Machine-learning estimates for materials that may not exist

ML-DFT-r2SCAN gives a (2-1-12)-oriented surface of AlAs (aluminum arsenide) (space group P-31m, No. 162) an E<sub>surf</sub> of 0.47 J/m^2.
ML-DFT-r2SCAN predicts that the Ni<sub>2</sub>Co<sub>7</sub>B(131) surface (space group Cmcm, No. 63) has an E<sub>surf</sub> of 2.38 J/m^2.
ML-DFT-r2SCAN gives the Zn<sub>2</sub>Ag<sub>9</sub>K(101) surface (space group I4<sub>1</sub>/amd, No. 141) an E<sub>surf</sub> of 0.78 J/m^2.
ML-DFT-r2SCAN predicts that the (310) surface of Sc3Zn5Al2 (space group P4/mbm) has an E<sub>surf</sub> of 1.46 J/m^2.
ML-DFT-r2SCAN predicts that the Ti<sub>2</sub>CN<sub>4</sub>(10-11) surface (space group P-3m1, No. 164) has an E<sub>surf</sub> of 0.90 J/m^2.
ML-DFT-r2SCAN predicts that the (100) surface of GaInBi2 (space group P-4m2) has an E<sub>surf</sub> of 0.35 J/m^2.
ML-DFT-r2SCAN predicts that the Ni<sub>2</sub>PH<sub>2</sub>F<sub>3</sub>(011) surface (space group Pmmn, No. 59) has an E<sub>surf</sub> of 0.26 J/m^2.
ML-DFT-r2SCAN predicts that the Sn<sub>4</sub>Sr<sub>4</sub>O<sub>11</sub>(10-4) surface (space group Pm, No. 6) has an E<sub>surf</sub> of 0.94 J/m^2.
ML-DFT-r2SCAN predicts that the ZrRu<sub>5</sub>(010) surface (space group Cmmm, No. 65) has an E<sub>surf</sub> of 2.41 J/m^2.
ML-DFT-r2SCAN predicts that the (201) surface of CaF2Ge (space group Pnma) has an E<sub>surf</sub> of 0.38 J/m^2.
ML-DFT-r2SCAN predicts that the AgNaO(110) surface (space group I4/mmm, No. 139) has an E<sub>surf</sub> of 0.39 J/m^2.
ML-DFT-r2SCAN gives the (0001) surface of Pt3IrTe4 (space group P-3m1) an E<sub>surf</sub> of 0.21 J/m^2.